| formula | theory | remark | VBM of the first layer relative to the second layer [eV] |
|---|---|---|---|
| GaAs0.375Sb0.625/Hg0.1875Zn0.8125Se0.625Te0.375 on GaSb(001) | ML-HSE06 + SOC | this method failed a lab check | 0.69 |
| InAs/In0.1875Al0.8125As0.75Sb0.25 on InP(001) | ML-HSE06 + SOC | this method failed a lab check | 0.25 |
| AlₓGa₁₋ₓP (x = 0.375)/MgS interface, (001) orientation, at the in-plane lattice constant of GaAs | ML-HSE06 + SOC | this method failed a lab check | 2.12 |
| In₀.₁₂₅Al₀.₁₂₅Ga₀.₇₅As₀.₁₂₅P₀.₈₇₅/InₓGa₁₋ₓAs (x = 0.125) interface, (110) orientation, at the in-plane lattice constant of GaAs | ML-HSE06 + SOC | this method failed a lab check | -0.46 |